Crystal; Symmetry; Theory; Imaginary part of the dielectric constant due to interband transitions at 5 eV
SrRhAlSi2; #119; ML-DFT (r2SCAN); 8.7
Yb3GaN; Pm-3m; ML-DFT (r2SCAN); 5.67
CaIrCuSn2; #129; ML-DFT (r2SCAN); 7.05
AgSi6Ga2; #12; ML-DFT (r2SCAN); 12.2
TaMoMn4; #216; ML-DFT (r2SCAN); 11.6
Ti2OsAu5; Pbam; ML-DFT (r2SCAN); 8.10
LaCuGa3; #107; ML-DFT (r2SCAN); 8.18
CoNi2Al4; #25; ML-DFT (r2SCAN); 11.3
ZrSc4Ir5; #123; ML-DFT (r2SCAN); 17.2
NbLa5; #12; ML-DFT (r2SCAN); 4.05
Rh5Zn3; #65; ML-DFT (r2SCAN); 5.68
Ta4Ni3Sn6Ru2; #189; ML-DFT (r2SCAN); 12.8
Pa15Cd; #187; ML-DFT (r2SCAN); 8.11
GaPtAuSn; #216; ML-DFT (r2SCAN); 6.42
SrRhPdGa2; #129; ML-DFT (r2SCAN); 4.29
Ir5InAl4; #123; ML-DFT (r2SCAN); 7.78
Hf8BTe3Se3; #166; ML-r²SCAN+rVV10; 9.2
Mn3Nb2Ir; #65; ML-DFT (r2SCAN); 11.6
Al4Zn2PIr6; #150; ML-DFT (r2SCAN); 8.6
Ti2CoGa; #123; ML-DFT (r2SCAN); 9.9
Th3Au2Mg9; #12; ML-DFT (r2SCAN); 5.25
Rh6Co2Zn; #12; ML-DFT (r2SCAN); 5.29
Pd3CuAu12; #123; ML-DFT (r2SCAN); 5.08
SrGaBi; #62; ML-r²SCAN+rVV10; 6.38
Ni2IrZn; #65; ML-DFT (r2SCAN); 6.77
Zr6PdSb2; #189; ML-DFT (r2SCAN); 9.9
MnCu2In7; #128; ML-DFT (r2SCAN); 3.40
NbPdCu; #44; ML-DFT (r2SCAN); 9.8
Y2Ni4CuAs3; #115; ML-DFT (r2SCAN); 7.85
Ag2Ni2Pt; #71; ML-DFT (r2SCAN); 5.02
Sc4I; #63; ML-r²SCAN+rVV10; 5.62
BaMgPtSn2; #123; ML-DFT (r2SCAN); 6.05